Machine-learning estimates for known or invented materials (not calculations).

Pb3S2O4 [R32, rhombohedral]; ML-r2SCAN+rVV10; estimated lowest direct bandgap: 2.46 eV
Ag2CaThO4 [P2/m, monoclinic]; ML-DFT-HSE06; estimated lowest direct bandgap: 3.63 eV
Li3SiAs3Te7 [R3, rhombohedral]; ML-DFT-HSE06; estimated lowest direct bandgap: 1.35 eV
Sr2Ca3Pd5F30 [C2, monoclinic]; ML-r2SCAN+rVV10; estimated lowest direct bandgap: 2.20 eV